Na5ErMo4O16 (I41/a)
functional: ML-hybrid DFT (HSE06)
remark: 4f levels left out
estimated E_gap: 5.39 eV

barium hexagallate (BaGa12O19) (Pm-3m, #221), (110) face, from the bulk band edges
functional: ML-DFT (r2SCAN)
VBM depth below vacuum: 6.78 eV

α-Ta (110)/tetragonal InGaAs2 (112) [zincblende (110)] Schottky contact
functional: ML-r²SCAN+rVV10 with HSE06 band edges
remark: this method failed a lab check
n-type barrier height: -0.11 eV

Li2Zr3N4 (P63mc), (0001) surface
functional: an ML model of the study of adsorption in HSE06 (starting from r²SCAN's structures)
nitrogen adsorption energy calculated with the HSE06 hybrid functional: 1.18 eV

orthorhombic LaRh (001)/γ′-Cu3Al (001)
functional: ML-r²SCAN+rVV10
remark: this method failed a lab check
ideal work of separation (W_sep): 2.58 J/m^2

2L-GaNiTe
functional: ML-r²SCAN+rVV10
remark: this method failed a lab check
work of adhesion (Wad): 0.362 J/m^2

Rh (001)/β-NaFeO2-type LiGaO2 (010) interface
functional: ML-r²SCAN+rVV10 with HSE06 band edges
n-type barrier height: 1.86 eV

cubic YSb (100)/orthorhombic SrNb6O16 (010) Schottky contact
functional: ML-r²SCAN+rVV10 with HSE06 band edges
remark: this method failed a lab check
n-type barrier height: 0.09 eV

amorphous La50Si39Mg11 oxynitride with 32% N
functional: ML-r²SCAN with HSE06's shift
remark: a learned potential made the glass; this method failed a lab check
estimated Tauc gap energy ET: 3.97 eV

barium calcium indium oxide (BaCa2In6O12) (R-3, #148)
functional: ML-hybrid DFT (HSE06)
electronic contribution to the dielectric constant: 3.89

C15H12Cl2O2 (P-1)
functional: ML-r²SCAN+rVV10
bulk modulus: 12.1 GPa

Cs2RbScTeSe2 (P-1, #2), evaluated at temperature T = 300 K
functional: ML-DFT (r2SCAN)
monoisotopic lattice thermal conductivity: 0.299 W m⁻¹ K⁻¹

1L ZrS3 supported on RhTe2
functional: ML-r²SCAN+rVV10
ideal work of separation (unrelaxed): 0.28 J/m^2

hexagonal K3As (0001) on cubic BN (100), coincidence cell 2
functional: ML-r²SCAN+rVV10 with HSE06 band edges
valence-band offset (K3As minus BN): 2.15 eV

Pr2SiO4Te (P21/c)
functional: ML-DFT (r2SCAN)
enthalpy of formation: -3.17 eV/atom

Pd8Zn2Al (C2/m)
functional: ML-DFT (r2SCAN)
shear modulus G: 48.1 GPa